LuNb3Se9 [P6122] by ML-r2SCAN -> shear modulus 18.7 GPa
Cu2ZnSiS4(010) [Pmn21] grown on SiGe(110) [F-43m] by ML-r²SCAN+rVV10 (remark: this method failed a lab check) -> work of separation 0.77 J/m²
CdS(10-10) with a Zr overlayer by ML-r²SCAN with HSE06 band edges (remark: this method failed a lab check) -> ΦBn -0.02 eV
GaAs [Pnnm], (121) surface by ML-r²SCAN+rVV10 -> specific surface energy 0.77 J/m²